Machine-learning estimates, not calculations

Pm-3m TmIn3(110) on Imma BaAg2(112); ML-estimated r2SCAN+rVV10; ideal work of separation (W_sep) 1.7 J/m^2
MoN(11-20) (P6_3mc) on a WN(0001) (P-6m2) substrate; ML-estimated r2SCAN+rVV10; ideal work of separation (W_sep) 5.4 J/m^2
PtSe2(0001) (P-3m1) on a WN(10-10) (P-6m2) substrate; ML-estimated r2SCAN+rVV10; ideal work of separation (W_sep) 0.5 J/m^2
RuAs2(101) (Pnnm) on a NaCl(100) (Fm-3m) substrate; ML-estimated r2SCAN+rVV10; ideal work of separation (W_sep) 0.3 J/m^2
XeF4(10-2) (P2_1/c) on a KNbO3(010) (Amm2) substrate; ML-estimated r2SCAN+rVV10; ideal work of separation (W_sep) 1.5 J/m^2
Pm-3m HfIr3(100) on P4mm BaTiO3(110); ML-estimated r2SCAN+rVV10 (remark: this method failed a lab check: work of separation); ideal work of separation (W_sep) 2 J/m^2
RuTe2(100) (Pa-3) on a PdS(001) (P4_2/m) substrate; ML-estimated r2SCAN+rVV10; ideal work of separation (W_sep) 1 J/m^2
YGa2(11-20) (P6/mmm) on a Sc5Ge3(0001) (P6_3/mcm) substrate; ML-estimated r2SCAN+rVV10; ideal work of separation (W_sep) 2.5 J/m^2
P6422 TaSi2(10-10) on R-3m RbSmSe2(10-14); ML-estimated r2SCAN+rVV10 (remark: this method failed a lab check: work of separation); ideal work of separation (W_sep) 1.3 J/m^2
I-42m Cu2ZnSiTe4(001) on P4/nmm NdOBr(001); ML-estimated r2SCAN+rVV10; ideal work of separation (W_sep) 0.3 J/m^2
TiAlN2(001) (P4/mmm) [rock salt (100)] on a VH2(111) (Fm-3m) substrate; ML-estimated r2SCAN+rVV10; ideal work of separation (W_sep) 2.1 J/m^2
Ti5Al2C3(0001) (R-3m) on a CsS(011) (Immm) substrate; ML-estimated r2SCAN+rVV10 (remark: this method failed a lab check: work of separation); ideal work of separation (W_sep) 2.3 J/m^2
I4/mmm Sr3Ti2O7(001) on Pnma BiCuS2(001); ML-estimated r2SCAN+rVV10; ideal work of separation (W_sep) 0.5 J/m^2
MgSc2S4(100) (Fd-3m) on a KLaO2(10-14) (R-3m) substrate; ML-estimated r2SCAN+rVV10; ideal work of separation (W_sep) 1.1 J/m^2
HfSiS(001) (P4/nmm) on an YPt2(110) (Fd-3m) substrate; ML-estimated r2SCAN+rVV10; ideal work of separation (W_sep) 1.2 J/m^2
W(110) bonded to α-MoB-type WB(110); ML-estimated r2SCAN+rVV10 (remark: this method has passed no lab check, and failed one on pairs that react); separation work 5 J/m^2